Values estimated by a neural network for known or invented materials (not simulated directly).

rhombohedral RbLaO₂(0001) covered by body-centered cubic Na(110) by ML-r2SCAN+rVV10 (remark: this method failed a lab check) → work of separation 0.12 J/m²
tetragonal SmSF(001) covered by tetragonal BaTe₂(112) by ML-r2SCAN+rVV10 (remark: this method failed a lab check) → work of separation 0.61 J/m²
cubic AlSb(100) covered by B1 MgO(100) by ML-r2SCAN+rVV10 (remark: this method failed a lab check) → work of separation 0.75 J/m²
orthorhombic Cu₂SnTe₃(010) covered by monoclinic Cu₆Sn₅(001) by ML-r2SCAN+rVV10 (remark: this method failed a lab check) → work of separation 0.90 J/m²